These calculated values have been blurred a little, so none is exact.

The predicted binding energy Eb (energy cost of separating the pair) for (Ge(Al)-Si(Al))^+2 from Ge(Al)^+1 + Si(Al)^+1 for Ge on Al's site next to Si on Al's site in wurtzite AlN (P63mc), using approximate r²SCAN, is -0.41 eV.
Within approximate PBE0, the binding energy Eb (energy cost of separating the pair) for (Al(Sn)-F(O))^+1 from Al(Sn)^0 + F(O)^+1 for oxygen-site fluorine next to tin-site aluminum in rutile SnO2 (P42/mnm) comes to 0.64 eV.
If approximate HSE is used for phosphorus-site oxygen next to phosphorus-site nitrogen in indium phosphide (InP), the resulting binding energy Eb (energy cost of separating the pair) for EF at the VBM is about 0.66 eV.
We report the approximate HSE binding energy Eb (energy cost of separating the pair) for (Hf(Si)-Hf(Si))^+1 from Hf(Si)^0 + Hf(Si)^0 + h⁺ for silicon-site hafnium next to silicon-site hafnium in low quartz (SiO2) as 0.22 eV.
For the binding energy Eb (energy cost of separating the pair) for EF at midgap of carbon on a lattice site next to bismuth on a lattice site in Si, approximate HSE yields 0.0 eV.
The approximate HSE functional places the binding energy Eb (energy cost of separating the pair) for (Al(Ga)-N(i))^0 from Al(Ga)^0 + N(i)^0 for the nitrogen self-interstitial next to gallium-site aluminum in gallium nitride (GaN) at -0.1 eV.
In this work, the binding energy Eb (energy cost of separating the pair) for (Ca(Ga)-In(Ga))^-1 from Ca(Ga)^-1 + In(Ga)^0 for gallium-site indium next to gallium-site calcium in gallium nitride (GaN) at the approximate r²SCAN level is -0.50 eV.
For the binding energy Eb (energy cost of separating the pair) for (Sc(Si)-O(i))^-3 from Sc(Si)^-1 + O(i)^-2 of an oxygen interstitial next to silicon-site scandium in 4H-SiC (P63mc), approximate r²SCAN yields 0.22 eV.
With the approximate PBE0 functional, the binding energy Eb (energy cost of separating the pair) for (C(O)-Hf(Ga))^-1 from C(O)^-2 + Hf(Ga)^+1 for gallium-site hafnium next to oxygen-site carbon in β-Ga2O3 works out to 0.6 eV.
Using approximate r²SCAN, we find that the binding energy Eb (energy cost of separating the pair) for (C(O)-Ta(Hf))^-3 from C(O)^-2 + Ta(Hf)^-1 for C on O's site next to Ta on Hf's site in HfO2 (Pca21) is about 0.68 eV.
In the case of silicon-site tin next to oxygen-site carbon in α-quartz SiO2 (remark: C_O–Sn_Si(+2) may not be converged; the host may rearrange around C_O–Sn_Si(+2)), the binding energy Eb (energy cost of separating the pair) for (C(O)-Sn(Si))^+2 from C(O)^+2 + Sn(Si)^0 from approximate HSE is 2.34 eV.
At the approximate r²SCAN level, the binding energy Eb (energy cost of separating the pair) for (H(i)-O(i))^+2 from H(i)^+1 + O(i)^+1 for the oxygen self-interstitial next to a hydrogen interstitial in m-HfO2 is -0.29 eV.
Our approximate r²SCAN estimate of the binding energy Eb (energy cost of separating the pair) for (Sb(Si)-H(i))^+2 from Sb(Si)^+1 + H(i)^+1 for a hydrogen interstitial next to silicon-site antimony in zinc-blende SiGe (ordered alloy phase) (remark: Sb_Si–H_i can rearrange into a lower defect) is about -0.14 eV.
Based on approximate HSE, the binding energy Eb (energy cost of separating the pair) for (Ti(Al)-Zn(Al))^0 from Ti(Al)^+1 + Zn(Al)^-1 for aluminum-site zinc next to aluminum-site titanium in α-Al2O3 is estimated at 0.53 eV.
If you need the binding energy Eb (energy cost of separating the pair) for (C(As)-V(B))^-1 from C(As)^-1 + V(B)^0 for a boron-site vacancy next to arsenic-site carbon in c-BAs, approximate r²SCAN gives 0.29 eV.
Applied to hafnium-site indium next to hafnium-site calcium in monoclinic HfO2 (remark: the host may rearrange around Ca_Hf–In_Hf(0); the host may rearrange around Ca_Hf(0)), approximate r²SCAN gives the binding energy Eb (energy cost of separating the pair) for (Ca(Hf)-In(Hf))^0 from Ca(Hf)^0 + In(Hf)^0 as 0.45 eV.
